Estimates, from a fitted model

# ML-estimated shear modulus [GPa]; ML-estimated formation enthalpy [eV/at.]; ML-estimated thermal conductivity [W m⁻¹ K⁻¹]; ML-estimated Young's modulus [GPa]
Co1 Eu1 Ni1: 32 -0.17 10.5 80
IF3: 9 -1.3 1.14 23
Ba2 Co3 O7 Y1: 58 -2.4 2.30 150
Hf1 Ti2: 44 -0.03 17.8 120
Ga2Ge3Co3O12: 78 -1.9 4.37 200
Na1 Nb1 O7 S2: 21 -1.9 2.00 51
Mo2CuIn: 73 0.09 20.7 190
Ca2Si5: 42 -0.31 18.4 100
tetragonal Cl1 Ga2 O8 Ta1 (P4_2/mnm): 36 -1.7 2.57 100
O4 Pr1 Ta1: 71 -3.5 2.54 180
cubic Sr0.846Ba0.094Rh4Sb12.08 (Im-3): 47 -0.42 2.18 120
Al1 Cu4 Pr1: 41 -0.29 22.7 110
MnSnAu0.97Rh0.03: 26 -0.19 21.0 72
Ca1 H2 Mo1 O5: 25 -2.1 2.36 64
SrH: 17 -0.42 33.3 41
Cr2Ga (Pbcn): 90 -0.06 7.6 220
C6 Zn23: 41 0.14 15.1 110
Mo1 Se6 Zr2: 23 -1.1 3.42 56
Tm3Ta2GaO11: 90 -3.4 1.59 220
Ca2 Hf2 N7 Sb1 Sr2: 70 -1.2 2.41 170
cubic Sc1 Ta2 (Fd-3m): 41 -0.03 14.5 110
Ti0.9Ta0.1C0.97: 200 -1.0 34.8 470
La1 O20 P5 Sr6: 44 -3.3 1.82 110
cubic F2 Y1 (Fm-3m): 38 -3.8 13.8 100